Surrogate-model predictions:

We ran ML-DFT (r2SCAN) on Ge(111) with a Mg₂Y overlayer and found that its specific interface energy γ_i is -1.02 J/m2. When ZnO(0001) with a Re overlayer is calculated with ML-DFT (r2SCAN), the specific interface energy γ_i is 1.24 J/m2. We ran ML-DFT (r2SCAN) on 4H-SiC(0001) with a V₃Sn overlayer and found that its specific interface energy γ_i is 1.61 J/m2. When Ga₂AsSb(001) with a Ni₅Ga₃ overlayer is calculated with ML-DFT (r2SCAN), the specific interface energy γ_i is 0.91 J/m2. When InP(110) with a Mg overlayer is calculated with ML-DFT (r2SCAN), the specific interface energy γ_i is -0.49 J/m2. We ran ML-DFT (r2SCAN) on Ca2In on AlN(0001) and found that its specific interface energy γ_i is 1.35 J/m2. When ZnO(0001) with a NiSi₂ overlayer is calculated with ML-DFT (r2SCAN), the specific interface energy γ_i is -1.59 J/m2. We ran ML-DFT (r2SCAN) on AlN(10-10) with a Ti₄P₃ overlayer and found that its specific interface energy γ_i is 2.14 J/m2. When CdZnTe₂(001) with an YPt₂ overlayer is calculated with ML-DFT (r2SCAN), the specific interface energy γ_i is 0.30 J/m2. We ran ML-DFT (r2SCAN) on H-terminated diamond(111) with a Zr₂Si overlayer and found that its specific interface energy γ_i is 1.03 J/m2. When TiCo3 on ZnO(10-10) is calculated with ML-DFT (r2SCAN), the specific interface energy γ_i is 0.22 J/m2. We ran ML-DFT (r2SCAN) on In₂AsP(001) with a TiC overlayer and found that its specific interface energy γ_i is 0.73 J/m2. We ran ML-DFT (r2SCAN) on diamond(100) with a TiS overlayer and found that its specific interface energy γ_i is 3.91 J/m2. We ran ML-DFT (r2SCAN) on HfSn on BP(001) and found that its specific interface energy γ_i is 0.81 J/m2. We ran ML-DFT (r2SCAN) on AlN(000-1) with a V₃Sb overlayer and found that its specific interface energy γ_i is 2.33 J/m2. We ran ML-DFT (r2SCAN) on GaN(000-1) with a ScIn₃ overlayer and found that its specific interface energy γ_i is 0.40 J/m2.